ML estimates for known or invented materials (not calculations)

compound  space group  case  functional  result
Hg1 O6 Pb2 Te1  C2/c, No. 15  evaluated at temperature T = 300 K  ML-DFT (r2SCAN)  isotopically pure lattice thermal conductivity 1.13 W/(m K)
Ag1 F6 Zn2  P2_1/c, No. 14  evaluated at temperature T = 300 K  ML-DFT (r2SCAN)  isotopically pure lattice thermal conductivity 2.52 W/(m K)
Mg5 P4 Rb2  Cmcm, No. 63  evaluated at temperature T = 300 K  ML-DFT (r2SCAN)  isotopically pure lattice thermal conductivity 2.31 W/(m K)
SrHfS3  Pnma  at 300 K  ML-DFT (r2SCAN)  isotopically pure lattice thermal conductivity 2.18 W/(m K)
Be2 Ge3 O20 Pb3 Zn6  P2_1/c, No. 14  evaluated at temperature T = 300 K  ML-r2SCAN+rVV10  isotopically pure lattice thermal conductivity 3.4 W/(m K)
Cd2 Hg2 S4 Te7 Zn1  Pna2_1, No. 33  temperature: 300  ML-r2SCAN+rVV10  mean lattice thermal conductivity with one isotope of each element at 300 K by the Boltzmann equation in r2SCAN 0.52 W/(m K)
Cd3 S20 Zn17  Pmm2, No. 25  temperature: 300  ML-DFT (r2SCAN)  mean lattice thermal conductivity with one isotope of each element at 300 K by the Boltzmann equation in r2SCAN 12.3 W/(m K)
Dy15 Se22 Ta1  R32, No. 155  evaluated at temperature T = 300 K  ML-DFT (r2SCAN)  isotopically pure lattice thermal conductivity 1.17 W/(m K)